Estimates, from a fitted model

Table. ML-estimated heat conductivity [W/(cm K)].
PdBr4 (#61), 0.0197
Mg0.85Cd0.15GeN2Yb0.02O0.03, 0.129
Si3O4, 0.080
BaIn4Se7, 0.0056
NiSe3, 0.095
NaAg5Te3, 0.00223
Ba0.9988Eu0.0013H0.27F1.73, 0.0285
Zn2SnBi4, 0.050